According to an ML model of the study of adsorption in HSE06 (starting from r²SCAN's structures), the (103) surface of NaNi34Zn23GaP5 in Immm has a CO adsorption energy (HSE06) of -1.91 eV.